Calculated results with some random noise added

| Crystal | Symmetry | Case | Method | Remark | Result |
|---|---|---|---|---|---|
| ferroelectric orthorhombic HfO2 | - | single Ti atom replacing Hf adjacent to a single O interstitial | approximate HSE06 | - | ε(0/-2) − E_V 2.37 eV |
| bixbyite In2O3 | - | C replacing an O atom next to a H interstitial | approximate HSE06 | C_O–H_i(+7) may not be converged; the host may rearrange around C_O–H_i(+5); C_O–H_i(+5) may not be converged | transition level above valence band (+7/+5) 1.67 eV |
| zinc-blende BAs | - | first-neighbour pair formed by the As_B substitutional defect and a single As atom replacing B | approximate HSE06 | - | +3/+2 level relative to the VBM 0.52 eV |
| wurtzite AlN | P63mc | hafnium on the aluminum site paired with a nitrogen vacancy | approximate HSE06 | - | energy of the +2/+1 transition above the valence band top 2.78 eV |
| baddeleyite (ZrO2) | - | complex of lanthanum substituting for zirconium and substitutional silicon on the zirconium sublattice | approximate HSE06 | the host may rearrange around La_Zr–Si_Zr(+1) | transition level for +1/0 relative to the VBM 0.72 eV |
| Hf0.5Zr0.5O2 in hafnia's polar orthorhombic form, with Hf and Zr in alternate (001) planes | - | F at a site normally held by O directly beside Al substituting for Hf | approximate HSE06 | - | -1/-2 thermodynamic level (from VBM) 5.78 eV |
| β-Ga2O3 | C2/m | H atom at an interstitial site beside substitutional Sn on the Ga sublattice | approximate HSE06 | - | position of the +2/0 level above the VBM 3.85 eV |
| 4H-carborundum | - | defect pair of a vanadium-on-Si substitution and a B-on-Si substitution | approximate HSE | - | (−/2−) level relative to the valence band maximum 2.28 eV |
| bixbyite Y2O3 | - | O atom at an interstitial site | approximate HSE06 | - | transition level above valence band (+1/0) 0.61 eV |
| zinc-blende InP | - | P vacancy as a nearest neighbour of the Se_P substitutional defect | approximate HSE06 | at or just beyond a band edge in HSE06 | transition level above valence band (+4/+2) 0.09 eV |
| wurtzite GaN | - | nearest-neighbour pair of one Ga atom in an interstitial position and the Mn_Ga substitutional defect | approximate HSE06 | Mn_Ga–Ga_i(+2) has rearranged away from the named sites; Mn_Ga–Ga_i(+1) has rearranged away from the named sites | +2/+1 ionization level above the VBM 2.85 eV |
| sinoite (Si2N2O) | - | empty N lattice site and B at a site normally held by Si side by side | approximate HSE06 | B_Si–v_N(+2) can rearrange into a lower defect; B_Si–v_N can rearrange into a lower defect | E(+2/0) − E_VBM 0.82 eV |
| α-Al2O3 | - | nearest-neighbor pair of zirconium in place of one aluminum atom and germanium replacing an aluminum atom | approximate HSE06 | - | ε(0/-1) above the valence band maximum 6.53 eV |
| β-Si3N4 | P63/m | complex of P at a Si site and substitutional Si on the N sublattice | approximate HSE06 | P_Si–Si_N(0) can rearrange into a lower defect; P_Si–Si_N(-1) can rearrange into a lower defect; P_Si–Si_N can rearrange into a lower defect | transition level above valence band (0/-1) 2.98 eV |
| diamond cubic Si | Fd-3m | Au on Si's site next to Ga on Si's site | approximate HSE06 | - | transition level above valence band (-1/-2) 1.17 eV |
| molybdenite (MoS2) | P63/mmc | Re on Mo's site next to Se on S's site | approximate HSE06 | - | transition level above valence band (0/-1) 1.32 eV |